formula  symmetry  system  method  remark  result
Ni₇TcTi₈O₃₂  C2/m  -  ML-r2SCAN+U+rVV10  -  density 4.9 g/cm³
Ge₁₅H₁₈N₂O₂S  P1̄  -  ML-r2SCAN+rVV10 shifted to the HSE06 gap  -  efficiency of an ideal solar cell 0.5 μm thick by direct absorption 10 %
olivine LiInGeO₄  -  300 K  ML-r²SCAN  -  heat capacity weighted anharmonic linewidth percent of frequency 4.2
TlPaOSe₂  P2₁/m  -  ML-r2SCAN+rVV10  -  distance to the next conduction band 0.0 eV
RuBr₄  Pbca  -  ML-r2SCAN+rVV10 shifted to the HSE06 gap  -  efficiency of an ideal solar cell 0.5 μm thick by direct absorption 31 %
KCu₂O₂  Imma  -  ML-r²SCAN  -  distance to the next conduction band of its spin 0.0 eV
Ag₂GaB₆  Pbam  -  ML-r²SCAN  -  interband ε2 (0.5 eV) 44
cubic SnTe(110)/orthorhombic CaTiO₃(010) interface  -  -  ML-r2SCAN+rVV10 with HSE06 band edges  -  conduction offset (film less substrate) 0.0 eV
Tl₂LuNpO₆  Fm3̄m  -  ML-r2SCAN with spin–orbit coupling  -  conduction spin splitting coefficient α 0.000 eV Å
H₄MoBi  F4̄3m  -  ML-r²SCAN  -  reflectance (450 nm) 37 %
PrScTiNi4As4  R-3m  -  ML-r²SCAN  -  cohesive energy 4.8 eV/atom
Ca3Lu3(BS3)5  P63mc  -  ML-r²SCAN  -  strongest infrared line 821 cm-1
ScTaAlCu  Amm2  -  ML-r²SCAN  -  states at the Fermi level 0.70 per eV per atom
Ca₃BiP₃  Pnma  -  ML-r²SCAN  -  hole polaron mass 0.6 m_e
CuSr5  Cmmm  -  ML-r²SCAN  -  interband ε2 (1.5 eV) 11
RhVAu  F4̄3m  -  ML-r²SCAN  -  reflectance (450 nm) 62 %
Mg₃NbC₃F  P1  -  ML-r²SCAN  -  plasmonic quality −ε1/ε2 at 633 nm 0.0
Zr4BiSbAs2  P-6m2  -  ML-r²SCAN  -  unscreened plasma energy of free electrons 2.3 eV
AlSi  Cm  -  ML-r²SCAN  -  density 2.4 g/cm³
Tl₂PdF₈  C2/m  -  ML-r2SCAN shifted to the HSE06 gap  -  birefringence at 589 nm 0.4
Hf3Pd4Bi2P2  I-42m  -  ML-r²SCAN  -  longitudinal sound speed 4.1 km/s
Ni6CoO8  Fm-3m  -  ML-r2SCAN+U  -  Debye temperature of the mean phonon frequency 690 K
CuAu(101)/Al-terminated V₂AlC(0001) stack  -  -  ML-r2SCAN+rVV10  -  spacing 2.1 Å
Pm-3m VTc(110) on Cmce P(010)  -  -  ML-r2SCAN+rVV10  -  interface dipole 0.2 eV
EuPdF₄  I4/mcm  -  ML-r²SCAN  -  transverse sound speed 2.1 km/s
Y₆In₂GeS₁₄  P3  -  ML-r²SCAN  -  zero point energy 37 meV/atom
CsNa₂FeV₂O₈  P3̄  -  ML-r2SCAN+U  -  elastic constant (C33) 79 GPa
NbN deposited on c-BN(110)  -  -  ML-r2SCAN with HSE06 band edges  this method failed a lab check  hole barrier 2.5 eV
Sr3WO6  R-3  W on Sr's site, in the growth that favours it most  ML-r2SCAN with HSE06 band edges  further charges may be stable  formation energy with Fermi level at valence band top (charge -1) 8.1 eV
PS₂F₂  P1̄  -  ML-r2SCAN+rVV10  -  Debye temperature of the mean phonon frequency 645 K
CaGa2Te3Se  P1  -  ML-r²SCAN  -  r2SCAN gap without the coupling 1.9 eV
Ba₄O₃Br  Pm3̄m  -  ML-r²SCAN  -  wavelength (dip in reflectance) 615 nm